Surrogate-model predictions for possibly hypothetical materials (not first-principles results):

Calculations on AgAl4Ba2Ti3 (P-4m2) with ML-DFT-r2SCAN yield an interband ε2 (1.5 eV) of 23.8. Calculations on Ag6Au2Ge2Pt3 (Cm) with ML-DFT-r2SCAN yield an interband ε2 (1.5 eV) of 22.8. With ML-DFT-r2SCAN, we obtain for In4Sc (C2/m) an interband ε2 (1.5 eV) of 40.4. Calculations on Ca2Fe6Ge7Ni13V5 (Pm) with ML-DFT-r2SCAN yield an interband ε2 (1.5 eV) of 32.3. With ML-DFT-r2SCAN, we obtain for As2P3SSb6V12 (R-3m) an interband ε2 (1.5 eV) of 25.0. With ML-DFT-r2SCAN, we obtain for BiRu (P6_3/mmc) an interband ε2 (1.5 eV) of 24.9. Calculations on Ga2PdSc2 (P4/mbm) with ML-DFT-r2SCAN yield an interband ε2 (1.5 eV) of 19.7. Calculations on Pt8Mn (I4/mmm) with ML-DFT-r2SCAN yield an interband ε2 (1.5 eV) of 31.4. Calculations on B12Nb (Fm-3m) with ML-DFT-r2SCAN yield an interband ε2 (1.5 eV) of 6.10. Calculations on TiScMn2 (Fm-3m) with ML-DFT-r2SCAN yield an interband ε2 (1.5 eV) of 13.1. Calculations on CaRu2 (Fd-3m) with ML-DFT-r2SCAN yield an interband ε2 (1.5 eV) of 46.2. Calculations on AuCuLa3Mg3Rh (P-6) with ML-DFT-r2SCAN yield an interband ε2 (1.5 eV) of 23.1. Calculations on Fe2SbTh (Fm-3m) with ML-DFT-r2SCAN yield an interband ε2 (1.5 eV) of 22.4. With ML-DFT-r2SCAN, we obtain for CNb2Zn (R-3m) an interband ε2 (1.5 eV) of 29.5. With ML-DFT-r2SCAN, we obtain for Rh3SbY2 (P6_3/mmc) an interband ε2 (1.5 eV) of 28.6. Calculations on Mg2PdRuSr (P4/mmm) with ML-DFT-r2SCAN yield an interband ε2 (1.5 eV) of 14.3. With ML-DFT-r2SCAN, we obtain for CSeV3 (Cmcm) an interband ε2 (1.5 eV) of 29.8. Calculations on Bi8CaIn6Li2Sb2Zn2 (P-42m) with ML-r2SCAN+rVV10 yield an interband ε2 (1.5 eV) of 21.8. With ML-DFT-r2SCAN, we obtain for AgCNiY (P4mm) an interband ε2 (1.5 eV) of 19.2. Calculations on Al2NNb4Se (P-3m1) with ML-DFT-r2SCAN yield an interband ε2 (1.5 eV) of 25.2. With ML-DFT-r2SCAN, we obtain for Ga2InSb4Zn (I-42m) an interband ε2 (1.5 eV) of 5.15. Calculations on Co2HfMn2 (I4/mmm) with ML-DFT-r2SCAN yield an interband ε2 (1.5 eV) of 28.3. Calculations on Al2Mn5Si3 (P4mm) with ML-DFT-r2SCAN yield an interband ε2 (1.5 eV) of 21.4. Calculations on Bi3Ga2Sn4 (C2/m) with ML-DFT-r2SCAN yield an interband ε2 (1.5 eV) of 43.1. Calculations on Pd4Sb12Sn8Y9 (Immm) with ML-DFT-r2SCAN yield an interband ε2 (1.5 eV) of 24.6. Calculations on AgOY (P4/nmm) with ML-DFT-r2SCAN yield an interband ε2 (1.5 eV) of 12.1. Calculations on Al4Ca2Co2LuSi4 (P4/nmm) with ML-DFT-r2SCAN yield an interband ε2 (1.5 eV) of 19.1. With ML-DFT-r2SCAN, we obtain for Cu7V (Fm-3m) an interband ε2 (1.5 eV) of 34.6. Calculations on Nb5RhS2Ta2W6 (Cmc2_1) with ML-DFT-r2SCAN yield an interband ε2 (1.5 eV) of 38.0. With ML-DFT-r2SCAN, we obtain for MgSc4Zn11In3 (F-43m) an interband ε2 (1.5 eV) of 35.0. Calculations on In5Pd (Cmmm) with ML-DFT-r2SCAN yield an interband ε2 (1.5 eV) of 37.8. Calculations on BaCr4Se8 (F-43m) with ML-DFT-r2SCAN yield an interband ε2 (1.5 eV) of 4.01.